Estimated by a model fitted to DFT

L12 NbRh$_3$(100) grown on cubic ZrRh$_3$(110) / ML-estimated r²SCAN+rVV10 / ideal work of separation 4.66 J m⁻²
tetragonal Zr$_3$Si(110) grown on bcc W(110) / ML-estimated r²SCAN+rVV10 / ideal work of separation 4.62 J m⁻²
I4/mmm MoSi2(101) on I4/mcm Mo2B(101) / ML-estimated r²SCAN+rVV10 / ideal work of separation 4.21 J m⁻²
P21/c MoO2(010) on P6/mmm YB2(10-11) / ML-estimated r²SCAN+rVV10 / ideal work of separation 2.47 J m⁻²
body-centered tetragonal In(001) grown on orthorhombic TiSi(110) / ML-estimated r²SCAN+rVV10 / ideal work of separation 1.68 J m⁻²
interface between Sr(111) and MoC(10−10) (tungsten carbide type) / ML-estimated r²SCAN+rVV10 (remark: this method has passed no lab check, and failed one on pairs that react) / ideal work of separation 2.47 J m⁻²
interface between Mo(110) and NiGe(210) (MnP type) / ML-estimated r²SCAN+rVV10 (remark: this method has passed no lab check, and failed one on pairs that react) / ideal work of separation 3.47 J m⁻²
cubic NaCl(100) grown on tetragonal LaOBr(001) / ML-estimated r²SCAN+rVV10 / ideal work of separation 0.14 J m⁻²
rhombohedral RbNdS$_2$(10-14) grown on cubic BaO(100) / ML-estimated r²SCAN+rVV10 / ideal work of separation 0.59 J m⁻²
bcc Mo(111) grown on D03 LaMg$_3$(100) / ML-estimated r²SCAN+rVV10 / ideal work of separation 2.93 J m⁻²
Pnma YF3(010) on P63/mmc BN(0001) / ML-estimated r²SCAN+rVV10 / ideal work of separation 0.27 J m⁻²
orthorhombic YAlO$_3$(001) grown on cubic Dy$_2$O$_3$(110) / ML-estimated r²SCAN+rVV10 / ideal work of separation 2 J m⁻²
interface between Na(110) and TaN-terminated Ta$_2$N(10−11) (ε-Fe2N type) / ML-estimated r²SCAN+rVV10 (remark: this method has passed no lab check, and failed one on pairs that react) / ideal work of separation 1.17 J m⁻²
rutile IrO$_2$(101) grown on orthorhombic PtSi(100) / ML-estimated r²SCAN+rVV10 / ideal work of separation 2.9 J m⁻²
rock-salt TbAs(100) grown on cubic ScPt$_3$(110) / ML-estimated r²SCAN+rVV10 / ideal work of separation 2.75 J m⁻²
tetragonal Hf$_2$Ge(112) grown on orthorhombic YFeO$_3$(110) / ML-estimated r²SCAN+rVV10 (remark: this method failed a lab check: work of separation) / ideal work of separation 3.23 J m⁻²